Machine-learning estimates for materials that may not exist:

When R-3m Ca2PI(10-14) on P63/mmc WSe2(0001) is calculated with ML-r2SCAN+rVV10 with HSE06 band edges, the valence band step from WSe2 to Ca2PI is 0.51 eV.
When the (100) facet of maslovite (BiPtTe) is calculated with ML-RPBE, the ΔE_H (RPBE) is -0.03 eV.
We ran ML-r2SCAN on NaAgHgO2 (space group P4/nmm) and found that its estimated band gap Eg is 0.98 eV.
We ran ML-r2SCAN+rVV10 and HSE06 on Na6GeOsBr9Cl6 (space group R3c) and found that its static εr is 6.10.
When RbCuHfSe3 (space group Cmcm) is calculated with ML-r2SCAN, the conduction-band effective mass is 0.66 m0.
We ran ML-r2SCAN on Y2AlSi2 (space group Immm) and found that its ħω_p is 4.08 eV.
When amorphous Ba52Sr48 oxynitride with 8% N is calculated with ML-r2SCAN+rVV10 (remark: a learned potential made the glass), the Young modulus is 40.3 GPa.
When fluorine in aluminum at 450 K is calculated with ML-r2SCAN, the free energy change per solute atom on segregation from the bulk to grain boundaries is -0.78 eV.
When an InAlP (In fraction 0.5)/InSb heterostructure, coherently strained to (001)-oriented AlP is calculated with ML-HSE06 with spin–orbit coupling (remark: this method failed a lab check), the valence band step from InSb to In0.5Al0.5P is -2.10 eV.
We ran an ML model of a dielectric-dependent hybrid with spin–orbit coupling on a Ca0.5Pb0.5TiO3/KTa0.5Nb0.5O3 heterostructure, coherently strained to (001)-oriented La0.5Y0.5AlO3 (remark: this method failed a lab check) and found that its valence band step from KTa0.5Nb0.5O3 to Ca0.5Pb0.5TiO3 is 1.62 eV.
We ran ML-HSE06 on monoclinic SnVF7 (space group P21, monoclinic) and found that its ε∞ is 2.54.
We ran ML-HSE06 with spin–orbit coupling on a SiSn (Sn fraction 0.03125)/SiGe (Ge fraction 0.4375) heterostructure, coherently strained to (001)-oriented Si (remark: this method failed a lab check) and found that its valence band step from Si0.5625Ge0.4375 to Si0.96875Sn0.03125 is -0.32 eV.
We ran ML-r2SCAN+rVV10 on the interface between W (110) and Li2O (111) (remark: this method failed a lab check) and found that its work of separation (WoS) is 0.64 J/m2.
We ran ML-r2SCAN on a hexagonal Nb2Cu3Ga(21-30) slab (space group P63/mmc, hexagonal) and found that its surface formation energy is 2.17 J/m2.
When hexagonal Mo7Nb12N20 (space group P-6m2, hexagonal) is calculated with ML-r2SCAN, the bulk modulus K is 339 GPa.
When rhombohedral ScClB (space group R32, rhombohedral) is calculated with ML-r2SCAN, the estimated band gap Eg is 0.00 eV.